Surrogate-model predictions

I4/mmm Gd2BiO2(001) on P63/mmc Hf(10-10) by ML-r²SCAN+rVV10 → work of separation 2.7 J/m²
KMgH$_3$ (100) on CaS (100) by ML-r²SCAN+rVV10 → work of separation 0.4 J/m²